Estimates, from a fitted model

Columns: ML-estimated band gap energy [electron-volts]; ML-estimated hardness [gigapascals]; ML-estimated volume per atom [Å³]; ML-estimated formation enthalpy [eV/atom]; ML-estimated Young's modulus E [GPa]
HoAgMgAs2 0.8, 3.4, 22, -0.88, 95
Ba<sub>3</sub>O<sub>6</sub>Re 1.0, 5.5, 16.3, -2.68, 94
EuS<sub>4</sub>SiSr 2.5, 2.5, 24, -1.88, 58
Ga<sub>2</sub>N<sub>9</sub>Nb<sub>3</sub>S<sub>6</sub>Sr<sub>9</sub> 2.3, 6.0, 19.1, -1.49, 104
I<sub>6</sub>Rb<sub>2</sub>Se (space group P4/mnc) 1.3, 0.62, 41, -0.72, 15.0
KRe0.9Ir0.1O4 2.3, 1.9, 16.9, -1.85, 29.4
Br<sub>2</sub>Ca<sub>3</sub>Ni<sub>2</sub>O<sub>4</sub> 2.5, 3.9, 16.1, -2.31, 82
Sr<sub>0.4</sub>Y<sub>0.001</sub>SnO<sub>3.599</sub> 3.5, 5.4, 14.5, -1.57, 96